{"compound": "La3YMg9Sn3Se4", "space_group": "Cmce", "method": "ML-r2SCAN", "reflectance (550 nm) [%]": 45.6}
{"compound": "YLaGe2", "space_group": "P4/mmm, No. 123", "method": "ML-r2SCAN", "reflectance (550 nm) [%]": 51.1}